Estimates, from a fitted model

ZrNiP, ML-estimated thermal conductivity: 11.2 W/(m K) (RT)
Cu1.6K0.4O, ML-estimated m_e*: 0.9 m₀ (RT)
Li2Sr2MnAs2O2, ML-estimated characteristic Debye temperature: 291 kelvin (RT)
ZnGa2TeS3, ML-estimated band gap E_g: 2.9 eV (RT)